Learned estimates of DFT results for possibly hypothetical materials (not calculations)

monoclinic YAsSe3 (#9) by ML-r2SCAN+D4 (remark: without LO-TO splitting) => highest Γ-point phonon frequency 260 cm-1